1. R-3m CuAlO2(01-12)/R3m MoS2(0001) stack: ML-r2SCAN+rVV10 (remark: this method failed a lab check) interfacial work of separation 0.48 J m-2
2. Pnma PdGe(011) on P63/mmc La(0001): ML-r2SCAN+rVV10 (remark: this method failed a lab check) interfacial work of separation 2.83 J m-2